Estimated by a model fitted to DFT

{"formula": "Pm-3m ThTe(111) on P63/mmc La(0001)", "xc": "ML-r²SCAN+rVV10", "interfacial work of separation [J/m²]": 1.77}